Predictions of a model fitted to DFT for possibly hypothetical materials

[ML-r2SCAN+U] lithium scandate (LiScO₂) (P6₃/mmc), (10-11) surface plane, from the bulk band edges: EA = 0.60 eV
[ML-hybrid DFT (HSE06)] magnesium orthogermanate (Mg₂GeO₄) (P2₁/c), (001) surface plane, from the bulk band edges: EA = 2.76 eV
[ML-hybrid DFT (HSE06)] (21-34)-oriented Ba₂CaB₆O₁₂ surface (R-3), from the bulk band edges: EA = 0.60 eV
[ML-r2SCAN+rVV10] Cu(ClO3)2 (P21/m), (100) surface, from the bulk band edges: EA = 6.30 eV
[ML-hybrid DFT (HSE06)] (110)-oriented In₂AlSb₃ surface (Cmc2₁), from the bulk band edges: EA = 3.91 eV
[ML-hybrid DFT (HSE06)] (101)-oriented K₃LaAs₂ surface (Ibam), from the bulk band edges: EA = 1.06 eV
[ML-DFT (r2SCAN)] GaVO4 (C2/m), (001) surface, from the bulk band edges: EA = 4.74 eV
[ML-hybrid DFT (HSE06)] (100)-oriented KInSb₄ surface (C2), from the bulk band edges: EA = 3.18 eV
[ML-DFT (r2SCAN)] AIS (AgInS₂) (I-42d), (102) surface plane, from the bulk band edges: EA = 5.16 eV
[ML-hybrid DFT (HSE06)] KAgF6 (R-3), (10-11) surface, from the bulk band edges: EA = 6.94 eV
[ML-DFT (r2SCAN)] Ba3Ge6O12N2 (P-3), (10-10) surface, from the bulk band edges: EA = 2.69 eV
[ML-hybrid DFT (HSE06)] (101)-oriented AcAlN₂ surface (P2₁2₁2₁), from the bulk band edges: EA = 0.34 eV
[ML-DFT (r2SCAN)] (010)-oriented InNb(P₂O₇)₂ surface (Pna2₁), from the bulk band edges: EA = 6.34 eV
[ML-r2SCAN+U] magnesium hexafluorostannate (MgSnF₆) (R-3), (10-14) surface plane, from the bulk band edges: EA = 5.24 eV
[ML-DFT (r2SCAN)] (211)-oriented YCs₇O₁₂ surface (Im-3), from the bulk band edges: EA = 0.57 eV
[ML-hybrid DFT (HSE06)] (10-1)-oriented CuMn(PO₄)₂ surface (P2₁/m), from the bulk band edges: EA = 6.98 eV
[ML-hybrid DFT (HSE06)] TeS2 (C2), (100) surface, from the bulk band edges: EA = 3.74 eV
[ML-hybrid DFT (HSE06)] Si(SeO3)2 (P21/c), (001) surface, from the bulk band edges: EA = 2.72 eV
[ML-r2SCAN+rVV10] (001)-oriented Cs₄PrDy₂BiSeS₇ surface (Cm), from the bulk band edges (remark: 4f levels left out): EA = 0.10 eV
[ML-hybrid DFT (HSE06)] (001)-oriented CsCuHfSe₃ surface (Cmcm), from the bulk band edges: EA = 2.94 eV
[ML-hybrid DFT (HSE06)] (100)-oriented CaBiCuO₃ surface (P2₁/m), from the bulk band edges: EA = 2.23 eV
[ML-r2SCAN+U] (01-12)-oriented Bi₃Ni₂Sb₃O₁₄ surface (R-3m), from the bulk band edges: EA = 3.09 eV
[ML-hybrid DFT (HSE06)] AgSnPS4 (Pna21), (100) surface, from the bulk band edges: EA = 3.73 eV
[ML-hybrid DFT (HSE06)] PbB2O4 (R3c), (11-20) surface, from the bulk band edges: EA = 1.68 eV